(100)-oriented Ca$_8$P$_5$F surface (I$\bar{4}$, #82)
functional: ML-r2SCAN+rVV10
surface energy: 0.93 J/m2

(0001)-oriented La$_2$GaSnRh$_4$O$_{14}$ surface (P3, #143)
functional: ML-r2SCAN
surface energy: 1.04 J/m2

(10$\bar{1}$)-oriented Zr$_8$C$_3$O$_2$ surface (C2/m, #12)
functional: ML-r2SCAN
surface energy: 1.85 J/m2

(20$\bar{1}$)-oriented Ba$_3$In$_2$WO$_9$ surface (Cc, #9)
functional: ML-r2SCAN
surface energy: 1.07 J/m2